Surrogate-model predictions

- monoclinic HfO2 in P21/c, interstitial Mn next to interstitial O: ML-estimated HSE06 (remark: shallow levels aren't counted) energy of the 0/-1 transition above the valence band top 3.32 eV